Machine-learning estimates, not calculations

* ZrO2 (P42/nmc), W migration by the interstitial mechanism, tetragonal, charge +3: ML-DFT-r2SCAN migration barrier 2.23 eV
* Y2O3 (Ia-3), diffusion of oxygen-site chlorine via oxygen vacancies, bixbyite, singly positive: estimated DFT-r2SCAN migration barrier 2.51 eV
* CdTe (F-43m), N migration by the interstitial mechanism, zinc-blende, charge 0: ML-DFT-r2SCAN migration barrier 0.79 eV
* SiC (F-43m), diffusion of silicon-site zinc via silicon vacancies, 3C, doubly positive: ML-predicted DFT-r2SCAN migration barrier 4.17 eV
* Si (Fd-3m), diffusion of silicon-site nitrogen via silicon vacancies, diamond-cubic, doubly positive: ML-estimated DFT-HSE06 migration barrier 2.63 eV
* WSe2 (P6_3/mmc), tin diffusing interstitially, bulk 2H, net charge 0: ML-DFT-r2SCAN migration barrier 1.33 eV
* C (Fd-3m), Pt migration by the vacancy mechanism, diamond-cubic, on C's site, paired with a vacancy of C, charge -2: ML-DFT-r2SCAN migration barrier 8.23 eV
* BAs (F-43m), Ba migration by the vacancy mechanism, zinc-blende, on B's site, paired with a vacancy of B, charge 0: ML-estimated DFT-r2SCAN migration barrier 3.78 eV
* ZnTe (F-43m), ruthenium diffusing interstitially, zinc-blende, doubly positive: ML-estimated DFT-r2SCAN migration barrier 1.14 eV
* HfSiO4 (I41/amd), vanadium migration by the interstitial mechanism, zircon-type, charge +5: ML-predicted DFT-HSE06 migration barrier 1.22 eV
* Si2N2O (Cmc21), Mn migration by the interstitial mechanism, orthorhombic, charge +2: surrogate DFT-r2SCAN migration barrier 0.44 eV
* TiC (Fm-3m), Mg migration by the vacancy mechanism, rock-salt, on Ti's site, paired with a vacancy of Ti: estimated DFT-r2SCAN migration barrier 4.9 eV